crystal; space group; functional; hole mass [m_e]
CdSrPBr; #166; ML-r2SCAN+rVV10; 1.22